ML-r²SCAN+rVV10 with HSE06 band edges predicts that Fm-3m CaTe(100) on P63/mmc MoSe2(0001) has a valence offset (film less substrate) of 0.58 eV.
ML-r²SCAN+rVV10 with HSE06 band edges gives Ir (001) bonded to BAs (110) (zinc blende type) an electron barrier of 1.56 eV.
ML-r²SCAN gives Ge/Ru site exchange in Ru2BeGe (space group #225) (charge: 0) an energy to exchange two nearby atoms of 2.28 eV.
ML-HSE06 on a learned potential's paths gives Mn migration by the vacancy mechanism in MnHfO3 (space group P-1) (charge: 2, path: the easiest) a migration barrier of 1.09 eV.
ML-r²SCAN+rVV10 gives the hexagonal NbN (10-10)/cubic Li2S (110) interface (remark: this method failed a lab check) a work of separation of 0.53 J/m².
an ML model of a dielectric-dependent hybrid with spin–orbit coupling gives the interface of KTaxSb1−xO3 (x = 0.25) with LaxY1−xScO3 (x = 0.5) on BaHf0.25Ti0.75O3(001) (remark: this method failed a lab check) an electron barrier from the first layer into the second of 3.95 eV.
ML-DD-RSH-CAM gives the point defect Mg_Ga in wurtz-stannite AgCd2GaS4 (remark: further charges may be stable) a transition level above valence band (0/-1) of 0.53 eV.
ML-r²SCAN gives Zn3SnTe2F6 (space group Pm-3m) a hole mass of 0.97 m_e.
ML-r²SCAN, quasi-harmonic to first order predicts that Mg2Sc2Zn8Pd3S16 (space group #4) has a mean linear thermal expansion at 300 K by r2SCAN of 5.8 10⁻⁶/K.
ML-r²SCAN gives the (321) face of CaMg12Sr3Te16 (space group #217) a surface energy of 0.47 J/m2.
ML-HSE predicts that TaCu2Pd3W2F27 (space group #69) has a predicted band gap of 3.11 eV.
ML-G0W0 with spin-orbit coupling gives RbK3(SeO3)2 (space group P-3) a predicted band gap of 7.15 eV.
ML-r²SCAN predicts that Pd/Sn site exchange in BaPd2Sn2 (space group #139) (charge: 0) has an energy to exchange two nearby atoms of 1.21 eV.
ML-r²SCAN predicts that ZrGdH3 (space group #63) has a formation energy of -0.65 eV/atom.
ML-DD-RSH-CAM gives the point defect Mg_Ga in GaAl2Sb3 (space group #9) (remark: further charges may be stable) a transition level above valence band (0/-1) of 0.00 eV.
ML-r²SCAN+D4 gives the (001) face of Sc2Si4O11 (space group #2) an ionization energy of 7.70 eV.
ML-r²SCAN gives the TiSb2/diamond (110) metal-semiconductor junction an interface energy of 3.70 J/m².
ML-r²SCAN predicts that amorphous As74Mg21Ti5 oxynitride with 38% N (remark: a learned potential made the glass) has a predicted gap with tail states of 2.26 eV.
ML-r²SCAN+rVV10 gives Ba3PbZrS6 (space group #167) (at 300 kelvin) an isotopically pure lattice thermal conductivity of 1.22 W/(m K).
ML-HSE06 with spin–orbit coupling gives the interface of AlSb with HgxCd1−xSe (x = 0.3125) on InAs(001) (remark: this method failed a lab check) an electron barrier from the first layer into the second of -1.50 eV.
ML-r²SCAN+rVV10 with HSE06 band edges gives the hexagonal CdSe (10-10)/trigonal Er2O2Se (0001) heterojunction (remark: 4f levels left out) a valence offset (film less substrate) of -0.52 eV.
ML-r²SCAN predicts that Sr3Al2TaO9 (space group #129) has a bulk modulus of 181 GPa.
ML-r²SCAN predicts that the (11-1) face of Dy2Au2Be (space group #15) has an adsorption energy of C by r2SCAN of 1.77 eV.
ML-r²SCAN gives Co/Mn site exchange in CoMn3N4 (space group #65) (charge: 0) an energy to exchange two nearby atoms of 0.07 eV.